| Formula | Symmetry | Method | ε(0) |
|---|---|---|---|
| BiGdSr2S6 | P21/c | ML-DFT (r2SCAN) | 23.5 |
| SnMgP14 | Pnma | ML-DFT (r2SCAN) | 11.1 |
| Au7Be4AgO16 | P21/c | ML-r2SCAN and r2SCAN+rVV10 | 9.8 |
| InFeMg3N4 | C2/c | ML-DFT (r2SCAN) | 16.5 |